Machine-learning estimates, not calculations

compound & case & method & remark & result \\
\hline
monoclinic HfO2 & Se on the O sublattice in the first coordination shell of a single Ti atom replacing Hf & surrogate HSE06 & shallow levels aren't counted & E(+4/+2) − E_VBM 1.39 eV \\
4H-SiC & Cd-on-C substitution adjacent to one F atom in an interstitial position & ML-predicted HSE06 & shallow levels aren't counted & ε(-2/-3) measured down from the conduction band edge 0.48 eV \\